Na<sub>2</sub>SbPSe<sub>4</sub> (space group P1, no. 1) was studied in ML-DD-r2SCANH with spin-orbit coupling, where its predicted band gap equals 2.09 eV. Ga3Co on amorphous Al2O3 was studied in ML-DFT (r2SCAN) (remark: a learned potential made the glass), where its unrelaxed work of separation equals 0.63 J/m². Cu<sub>3</sub>CaBa<sub>2</sub>O<sub>6</sub>(112) (space group P4/mmm, no. 123) was studied in ML-DFT (PBEsol), where its surface energy equals 0.84 J/m2. Within ML-r2SCAN+rVV10 with HSE06 band edges, R-3m B6As(10-11) on Pna21 CdP2(100) is found to have a valence offset (film less substrate) of -0.56 eV. Within ML-DFT (r2SCAN), the (0001) surface of Na4MgW2O6F6 (space group R-3m) is found to have an ionization energy of 7.11 eV. Within ML-DFT (r2SCAN), amorphous Ta<sub>0.8</sub>Zr<sub>0.15</sub>Si<sub>0.05</sub>O<sub>2.4</sub> (remark: a learned potential made the glass) is found to have a static dielectric constant of 18.2. PbZn(21-30) (space group P6<sub>3</sub>/mmc, no. 194) was studied in ML-DFT (r2SCAN), where its work function equals 3.98 eV. The (01-12) surface of SrPb3S4 (space group R-3m) (from the bulk band edges) was studied in ML-DFT (r2SCAN), where its ionization energy equals 4.51 eV. Within ML-r2SCAN+rVV10, monolayer Sb2Te3 on Pd(100) is found to have a unrelaxed work of separation of 2.36 J/m². Within ML-r2SCAN with HSE06's shift, amorphous BSiO<sub>x</sub>N<sub>y</sub> (B:Si = 64:36, O:N = 61:39) (remark: a learned potential made the glass; this method failed a lab check) is found to have a predicted Tauc gap of 5.13 eV. TiTlRb<sub>2</sub>OF<sub>5</sub> (space group C2/c, no. 15) was studied in ML-DFT (r2SCAN), where its mean electron effective mass equals 11.8 m_e. A hydrogen interstitial defect in sillenite-type Bi<sub>12</sub>GeO<sub>20</sub> was studied in an ML model of the study of a defect (r2SCAN, against HSE06's band edges, with one trapped carrier's self-interaction removed) (remark: further charges may be stable), where its defect's formation energy in mid-gap, under the growth that favours it equals 0.27 eV. Within ML-r2SCAN+rVV10, CeO<sub>2</sub> (111) (Fm-3m) deposited on SnS<sub>2</sub> (0001) (P-3m1) (remark: this method failed a lab check) is found to have a work of separation of 0.34 J/m². C14H8Li2S4 (space group P21/c) was studied in ML-hybrid DFT (HSE06), where its predicted band gap equals 2.59 eV. Ca<sub>8</sub>TlTe<sub>6</sub>S<sub>3</sub> (space group P1, no. 1) was studied in ML-DFT (r2SCAN), where its electronic permittivity by r2SCAN equals 6.78. BeMg<sub>2</sub>AsP (space group C2/m, no. 12) was studied in ML-r2SCAN+rVV10, where its formation energy equals -0.61 eV/atom.